Surrogate-model predictions

- YF3 (010) [Pnma]/BaSe (100) [Fm-3m]: ML-estimated r2SCAN+rVV10 W_sep 0.33 J m⁻²
- NiB (110) [Cmcm]/Nd2O3 (0001) [P-3m1]: ML-estimated r2SCAN+rVV10 (remark: this method failed a lab check: work of separation) W_sep 1.41 J m⁻²
- R-3m LiPb(10-11) on Pm-3m TbMg(100): ML-estimated r2SCAN+rVV10 W_sep 2.03 J m⁻²
- BaMoO3 (100) [Pm-3m]/CaCN2 (01-12) [R-3m]: ML-estimated r2SCAN+rVV10 (remark: this method failed a lab check: work of separation) W_sep 1.23 J m⁻²
- SrS (100) [Fm-3m]/SrSe (100) [Fm-3m]: ML-estimated r2SCAN+rVV10 W_sep 1.1 J m⁻²
- BiOF (001) [P4/nmm]/ZnP2 (001) [P43212]: ML-estimated r2SCAN+rVV10 W_sep 0.43 J m⁻²
- NiSb2 (110) [Pnnm]/BaPd (010) [Cmcm]: ML-estimated r2SCAN+rVV10 W_sep 1.67 J m⁻²
- Pm-3m LaPb3(100) on Pm-3m PbTiO3(100): ML-estimated r2SCAN+rVV10 (remark: this method failed a lab check: work of separation) W_sep 1.4 J m⁻²
- V3B2 (100) [P4/mbm]/MgAu (100) [Pm-3m]: ML-estimated r2SCAN+rVV10 W_sep 3.08 J m⁻²
- CuTe (001) [Pmmn]/OsAl2 (110) [I4/mmm]: ML-estimated r2SCAN+rVV10 (remark: this method failed a lab check: work of separation) W_sep 1.41 J m⁻²
- TaB2 (10-12) [P6/mmm]/BaGeF6 (10-10) [R-3m]: ML-estimated r2SCAN+rVV10 (remark: this method failed a lab check: work of separation) W_sep 0.9 J m⁻²
- CrO2 (100) [P42/mnm]/IrO2 (110) [P42/mnm]: ML-estimated r2SCAN+rVV10 W_sep 1.91 J m⁻²
- P-3m1 SrZn2As2(10-11) on P4/nmm LaSF(001): ML-estimated r2SCAN+rVV10 W_sep 0.77 J m⁻²
- Cs (100) [Im-3m]/HfSiS (001) [P4/nmm]: ML-estimated r2SCAN+rVV10 W_sep 0.59 J m⁻²
- MoSe2 (0001) [P63/mmc]/VFeSb (110) [F-43m]: ML-estimated r2SCAN+rVV10 W_sep 0.75 J m⁻²
- YB12 (111) [Fm-3m]/GeO2 (101) [P42/mnm]: ML-estimated r2SCAN+rVV10 (remark: this method failed a lab check: work of separation) W_sep 3.25 J m⁻²
- Fm-3m Ni(111) on Fm-3m Au(100): ML-estimated r2SCAN+rVV10 W_sep 3.26 J m⁻²
- LiAlSi (110) [F-43m]/GeTe (110) [Fm-3m]: ML-estimated r2SCAN+rVV10 W_sep 1.09 J m⁻²
- C2/m Pt3Si(110) on Fm-3m Ca(100): ML-estimated r2SCAN+rVV10 W_sep 2.9 J m⁻²
- PdCoO2 (0001) [R-3m]/MoB2 (10-14) [R-3m]: ML-estimated r2SCAN+rVV10 W_sep 4.51 J m⁻²
- Ni3C (10-14) [R-3c]/KCl (100) [Fm-3m]: ML-estimated r2SCAN+rVV10 (remark: this method failed a lab check: work of separation) W_sep 0.75 J m⁻²
- Nb5N6 (0001) [P63/mcm]/PrHg (111) [Pm-3m]: ML-estimated r2SCAN+rVV10 W_sep 3.06 J m⁻²
- BaBr2 (100) [Pnma]/RbCaF3 (100) [Pm-3m]: ML-estimated r2SCAN+rVV10 W_sep 0.44 J m⁻²
- Pt2B (0001) [P63/mmc]/Ba2ZrO4 (001) [I4/mmm]: ML-estimated r2SCAN+rVV10 (remark: this method failed a lab check: work of separation) W_sep 1 J m⁻²
- W (111) [Pm-3n]/PtSn2 (111) [Fm-3m]: ML-estimated r2SCAN+rVV10 W_sep 3.16 J m⁻²
- Ir (100) [Fm-3m]/BaSnO3 (110) [Pm-3m]: ML-estimated r2SCAN+rVV10 (remark: this method failed a lab check: work of separation) W_sep 2.24 J m⁻²
- Y(0001) on WO3(001) (monoclinic tungsten trioxide structure): ML-estimated r2SCAN+rVV10 (remark: this method failed a lab check: a work of adhesion's change between two substrates) W_sep 3.85 J m⁻²
- Ga (010)–rutile-structured ZnF2 (100) interface: ML-estimated r2SCAN+rVV10 (remark: this method has passed no lab check, and failed one on pairs that react) W_sep 1.05 J m⁻²
- PdCoO2 (01-12) [R-3m]/NdCd (110) [Pm-3m]: ML-estimated r2SCAN+rVV10 W_sep 3.02 J m⁻²
- PtSn2 (110) [Fm-3m]/SiC (110) [F-43m]: ML-estimated r2SCAN+rVV10 (remark: this method failed a lab check: work of separation) W_sep 2.01 J m⁻²
- Pm-3m HoHg(110) on Cmmm CdUO4(010): ML-estimated r2SCAN+rVV10 (remark: this method failed a lab check: work of separation) W_sep 2.69 J m⁻²
- P-3m1 HfTe2(0001) on I4/mmm Pt2Si(112): ML-estimated r2SCAN+rVV10 W_sep 0.74 J m⁻²